{"formula": "CuSiO3", "sg": "Pmma", "case": "Cu–Si antisite pair, charge: 0", "xc": "ML-r2SCAN+rVV10", "formation energy of a pair of neighbouring anti-site defects [eV]": 3.16}